| Crystal | Space group | Case | Method | Remark | Result |
|---|---|---|---|---|---|
| ZnHf2N3 | R3m | - | ML-r2SCAN | - | bulk modulus 213 GPa |
| bcc Ta | - | dilute-limit Mo incorporation | ML-r2SCAN | - | heat of solution ΔH_sol from the pure element -0.34 eV |
| RbZn4(BO3)3 | P2/c | (010) surface | ML-r2SCAN | - | ionization energy 5.88 eV |
| Pm-3m YbPd (110)/R-3m CdCl₂ (0001) stack | - | - | ML-r²SCAN+rVV10 with HSE06 band edges | this method failed a lab check | φ_Bn 0.13 eV |
| LaMg₃Al₂ intermetallic | Immm | (150)-oriented surface | ML-RPBE | - | surface energy 0.77 J m⁻² |
| Si₀.₅₅B₀.₂₄Zn₀.₁₆Zr₀.₀₅O₀.₃₄N₀.₉₂ glass | - | - | ML-r²SCAN+rVV10 | a learned potential made the glass | formation energy per atom -1.40 eV/atom |
| gadolinium scandium oxide Gd₃Sc₅O₁₂ | Ia-3d | vacancy-mediated gadolinium self-diffusion, ion charge: 3, path: the easiest | ML-HSE06 on a learned potential's paths | - | migration energy 2.68 eV |
| Na2Sr3In4Cu5Rh4 | P4mm | neutral Sr vacancy, Sr-rich | ML-r2SCAN | - | ΔE_f 2.77 eV |
| ruthenium palladium arsenide RuPdAs₆ | C2/m | - | ML-r2SCAN | - | unscreened plasma frequency 0.71 eV |
| Pm-3m Sc₃InN (100) deposited on Fm-3m Mg₂Ge (111) | - | - | ML-r²SCAN+rVV10 | this method failed a lab check | interfacial work of separation 1.35 J m⁻² |
| KTaO3/Sr0.5Ca0.5Sn0.5Ti0.5O3 on KTaO3(001) | - | - | an ML model of a dielectric-dependent hybrid with spin–orbit coupling | this method failed a lab check | E_c(Sr₀.₅Ca₀.₅Sn₀.₅Ti₀.₅O₃) - E_c(KTaO₃) 1.22 eV |
| ordered ZnSiAs₁.₅P₀.₅ | C2 | hydrogen interstitial (Hᵢ), in the growth that favours it most | ML-r²SCAN with HSE06 band edges | further charges may be stable | formation energy ΔE_f with the Fermi level at the center of the bandgap 1.81 eV |